# Neural-network predictions for real and hypothetical materials (not simulated directly)

Calculations on the B-ended aluminium diboride-structured zirconium diboride (0001)/CuPd (110) interface with ML-r²SCAN+rVV10 (remark: this method failed a lab check) yield an interfacial work of separation of 4.35 J m-2.